Surrogate-model predictions

Compound	Symmetry	Case	Theory	Result
bixbyite In2O3	Ia-3	Mg on In's site next to interstitial Co	ML-HSE	association energy (neutral pair from neutral constituents, positive = bound) 2.56 eV
4H-SiC	No. 186	aluminum–platinum defect pair (Al(Si)–Pt(Si))	ML-predicted HSE	association energy (Al(Si)[-] + Pt(Si)[-] ⇌ (Al(Si)–Pt(Si))[2-], positive = bound) -0.35 eV